Estimates for ideal, clean interfaces

ErMg (111) [Pm-3m] covered by W2C (010) [Pbcn] by ML-r²SCAN+rVV10 -> W_sep 4.11 J/m2
RbLaSe2 (10-14) [R-3m] covered by CaBr2 (010) [Pnnm] by ML-r²SCAN+rVV10 -> W_sep 0.39 J/m2
Cu2CdSiTe4 (110) [I-42m] covered by RbTbS2 (10-14) [R-3m] by ML-r²SCAN+rVV10 -> W_sep 0.52 J/m2
InTaO4 (110) [P2/c] covered by Rb2Te (111) [Fm-3m] by ML-r²SCAN+rVV10 -> W_sep 0.83 J/m2
Li3Sb (100) [Fm-3m] covered by TiAl (001) [P4/mmm] by ML-r²SCAN+rVV10 (remark: this method failed a lab check: work of separation) -> W_sep 1.91 J/m2
MgTe (11-20) [P6_3mc] covered by Ga4GeO8 (20-1) [C2/m] by ML-r²SCAN+rVV10 -> W_sep 0.75 J/m2
CuAu3 (100) [Pm-3m] covered by Cd (10-10) [P6_3/mmc] by ML-r²SCAN+rVV10 -> W_sep 2.22 J/m2
Ta2Ni (110) [I4/mcm] covered by Mo3B2 (110) [P4/mbm] by ML-r²SCAN+rVV10 -> W_sep 6.03 J/m2